# ML estimates for possibly hypothetical materials (not simulated directly)

We ran ML-r2SCAN meta-GGA on amorphous Al42Ge37Y13Ti8 oxynitride with 11% N (remark: a learned potential made the glass) and found that its formation energy is -2.62 eV/atom. When In (101) on Rb$_{2}$SnCl$_{6}$ (111) is calculated with ML-r2SCAN+rVV10 with HSE06 band edges (remark: this method failed a lab check), the electron barrier is 0.28 eV.